Calculated results with some random noise added

Within approximate HSE06, a substitutional F impurity at the O site (F_O) in monoclinic HfO2 (P21/c) is found to have an ε(+1/0) − E_v of 5.39 eV.

A Ca–Ga defect pair (Ca_Zr–Ga_Zr) in monoclinic ZrO2 was studied in approximate HSE06 (remark: the host may rearrange around Ca_Zr–Ga_Zr(-1)), where its ε(-1/-3) − E_v equals 2.39 eV.